Surrogate-model predictions

Q: What does estimated r2SCAN+rVV10 give for ScSi(010) [Cmcm]/Ni2Ge(100) [Pnma]?
A: The interface separation energy is 3.56 J m-2.

Task: estimate the estimated r2SCAN+rVV10 result for the YB6(111) (calcium hexaboride structure)/In(101) interface (remark: this method has passed no lab check, and failed one on pairs that react).
Answer: work of interfacial separation per unit area 0.93 J m-2

Task: estimate the estimated r2SCAN+rVV10 result for Sr2TiO4(001) [I4/mmm]/TiO2(110) [P42/mnm].
Answer: interface separation energy 0.61 J m-2

Task: estimate the estimated r2SCAN+rVV10 result for HfSi2(010) [Cmcm]/Nb3Se4(10-10) [P63/m].
Answer: interface separation energy 1.57 J m-2

Task: estimate the estimated r2SCAN+rVV10 result for RaF2(111) [Fm-3m]/SnSe2(0001) [P-3m1].
Answer: interface separation energy 1.06 J m-2

Q: What does estimated r2SCAN+rVV10 give for LaBi(100) [Fm-3m]/SiO2(100) [P41212] (remark: this method failed a lab check: work of separation)?
A: The interface separation energy is 1.8 J m-2.

Q: What does estimated r2SCAN+rVV10 give for Pnma SrRuO3(010) on P63/mmc Re(10-11)?
A: The interface separation energy is 4.36 J m-2.

Q: What does estimated r2SCAN+rVV10 give for NdN(100) [Fm-3m]/Ga2O3(01-12) [R-3c]?
A: The interface separation energy is 2.63 J m-2.